Rough figures, taken from calculations and perturbed at random

HfO2 in Pca21, nearest-neighbor pair of Y on the Hf site and a La atom occupying a Hf site | approximate HSE06 (remark: the host may rearrange around La_Hf–Y_Hf(+1); the host may rearrange around La_Hf(+1)) | complex binding energy, La_Hf(+1) + Y_Hf(0) → La_Hf–Y_Hf(+1) 0.97 eV
wurtzite ZnO, sodium on the zinc site beside a N_O substitution | approximate HSE06 (remark: a level of Na_Zn may be missing) | fixed-charge binding energy (q = -1) 0.17 eV
zinc-blende GaAs, S_As-H_i complex | approximate HSE06 | binding energy for E_F pinned at the valence band's top -0.23 eV
bixbyite Sc2O3, nearest-neighbor pair of an Al_Sc substitution and aluminum on the scandium site | approximate HSE06 | neutral binding energy -0.08 eV
wurtzite AlN, nearest-neighbour configuration of Ca on the Al sublattice and the Zr-on-Al substitution | approximate HSE06 | equilibrium binding energy at mid-gap 0.75 eV
HfZrO4 in Pc, N occupying one O site and Si occupying one Hf site on neighbouring sites, an ordered alloy | approximate HSE06 (remark: N_O–Si_Hf(+7) may not be converged; the host may rearrange around N_O(+5); N_O(+5) may not be converged) | charge-conserving binding energy for N_O(+5) + Si_Hf(+1) + h⁺ → N_O–Si_Hf(+7) 3.45 eV
monoclinic ZrO2 in P21/c, Sc substituting for Zr and the Cl_O substitutional defect side by side | approximate HSE06 (remark: the host may rearrange around Cl_O–Sc_Zr(+4); the host may rearrange around Cl_O(+3); the host may rearrange around Sc_Zr(+1)) | association energy for Cl_O(+3) + Sc_Zr(+1) → Cl_O–Sc_Zr(+4) 1.71 eV
4H-SiC, 1NN complex of one N atom in an interstitial position with Si occupying one C site | approximate HSE06 (remark: Si_C–N_i can rearrange into a lower defect; N_i can rearrange into a lower defect) | defect-pair binding energy for Si_C(0) + N_i(+1) → Si_C–N_i(+1) 1.61 eV
2H-MoS2 in P63/mmc, Re on Mo's site next to interstitial H | approximate HSE06 (remark: the donor level of Re_Mo is probably too deep) | binding energy (positive if they attract) (Re_Mo(+1) + H_i(+1) → Re_Mo–H_i(+2)) -0.74 eV
sapphire (Al2O3), Ga on Al's site next to Mg on Al's site | approximate HSE06 | binding energy (attraction positive) for Ga_Al(0) + Mg_Al(-1) → Ga_Al–Mg_Al(-1) 0.21 eV
cubic BN, C substituting for N next to a H_i interstitial | approximate HSE06 | stabilization energy of the pair in C_N(-1) + H_i(+1) → C_N–H_i(0) 2.58 eV
diamond, complex of magnesium replacing a carbon atom and magnesium in place of one carbon atom | approximate HSE06 (remark: Mg_C–Mg_C(+2) is lower with its parts further apart; Mg_C–Mg_C(+2) may not be converged; a lower state of Mg_C–Mg_C(+2) may be missing) | binding energy with the Fermi level at the valence band's top 3.09 eV
bulk 2H-WSe2, Cl_Se-O_Se complex | approximate HSE06 | defect-pair binding energy for Cl_Se(0) + O_Se(0) → Cl_Se–O_Se(0) 0.38 eV
wurtzite GaN, 1NN complex of interstitial Ga with Zn substituting for Ga | approximate HSE06 (remark: Zn_Ga–Ga_i(+2) has rearranged away from the named sites) | binding energy for E_F pinned at the valence band's top 3.27 eV
zinc-blende InP, missing P atom beside O at a P site | approximate HSE06 (remark: the host may rearrange around O_P–v_P(+2)) | pair binding energy for a Fermi level at mid-gap 0.02 eV
hexagonal La2O3 in P-3m1, nearest-neighbor pair of an O interstitial and a Si atom occupying a La site | approximate HSE06 (remark: the host may rearrange around Si_La–O_i(-3)) | energy lowering upon pairing, Si_La(-1) + O_i(-2) → Si_La–O_i(-3) 0.4 eV
quartz (SiO2) in P3221, nearest-neighbor pair of Ge in place of one Si atom and C replacing an O atom | approximate HSE06 (remark: C_O–Ge_Si can rearrange into a lower defect) | equilibrium binding energy at the conduction band's bottom 0.4 eV
rutile GeO2, As on Ge's site next to a vacancy of Ge | approximate HSE06 (remark: the host may rearrange around As_Ge–v_Ge(0); As_Ge–v_Ge can rearrange into a lower defect; the host may rearrange around v_Ge(-1); v_Ge can rearrange into a lower defect) | binding energy (attraction positive) for As_Ge(+1) + v_Ge(-1) → As_Ge–v_Ge(0) 1.02 eV